Machine-learning estimates, not calculations

formula & space group & case & functional & remark & result \\
\hline
m-HfO2 & - & Cu_Hf-Ti_Hf complex & ML-predicted DFT-HSE06 & shallow levels aren't counted & transition level ε(2−/3−) measured from the VBM 3.08 eV \\
4H-SiC & P6_3mc & As_Si-Si_i complex & surrogate DFT-HSE06 & shallow levels aren't counted & transition level ε(0/−) measured from the VBM 2.52 eV \\
c-Si & - & Pd_Si-Cu_i complex & surrogate DFT-HSE06 & shallow levels aren't counted & transition level ε(+/0) measured from the VBM 0.48 eV \\
rutile SnO2 & P4_2/mnm & Br_O-V_O complex & ML-DFT-HSE06 & shallow levels aren't counted & transition level ε(3+/+) measured from the VBM 2.02 eV \\
wurtzite BeO & P6_3mc & Cl_O-Nb_Be complex & ML-DFT-HSE06 & shallow levels aren't counted & transition level ε(4+/3+) measured from the VBM 1.92 eV \\
α-quartz GeO2 & P3121 & P on Ge's site next to Ti on Ge's site & surrogate DFT-HSE06 & shallow levels aren't counted & transition level ε(+/−) measured from the VBM 5.07 eV \\
corundum (Al2O3) & - & C_Al-Mo_Al complex & surrogate DFT-HSE06 & shallow levels aren't counted & transition level ε(4−/5−) measured from the VBM 7.8 eV \\
hexagonal La2O3 & P-3m1 & Sr on La's site next to interstitial Mn & ML-predicted DFT-HSE06 & shallow levels aren't counted & transition level ε(4+/3+) measured from the VBM 0.94 eV \\